Compound & Space group & Theory & Result \\
\hline
Ca$_4$Zn$_3$Cu$_3$Pt$_2$ & Cm & ML-r2SCAN & atomization energy per atom 3.4 eV per atom \\
Mg$_5$Au$_5$Al$_2$ & C2/m & ML-r2SCAN & B/G 2.8 \\
C$_6$H$_6$BrCdNO$_3$ & P$\bar{1}$ & ML-r²SCAN + spin-orbit coupling & linear spin-splitting coefficient of the conduction band 0.000 eV Å \\
MgSnSiO5 & C2/c & ML-r2SCAN & electron polaron stabilization energy 149 meV \\
Cs$_2$Sr$_2$BiTe$_3$AsS$_3$ & P$\bar{1}$ & ML-DD-r²SCANH with spin-orbit coupling & minimum direct energy gap less the fundamental gap with the dielectric-dependent hybrid DD-r²SCANH 0.07 eV \\
Ba₂SnOCl₆ & Cc, #9 & ML-r2SCAN & lattice contribution to the static dielectric constant 6 \\
YAu$_2$In$_5$ & Immm & ML-r2SCAN & predicted band gap in the presence of spin-orbit coupling 0.0 eV \\
CaTi5Zn6 & Cmmm & ML-r2SCAN & imaginary part of the interband dielectric function at 3 eV 13 \\
Ca$_5$Al$_6$Cu$_2$Ag$_5$ & C2/m & ML-r2SCAN & root-mean-square Fermi velocity 5.8 ×10⁵ m/s \\
CuMnIrS$_4$ & Imma & ML-r2SCAN & magnitude of the spin polarization at the Fermi level 87 % \\
fluorite-structured CoSi$_2$(111)–Mo(110) interface & - & ML-r²SCAN+rVV10 & metal–substrate distance 2.0 Å \\
Ti$_2$Fe$_3$As$_8$P$_{12}$ & P1 & ML-r2SCAN & E$_{form}$ (SOC) -0.3 eV per atom \\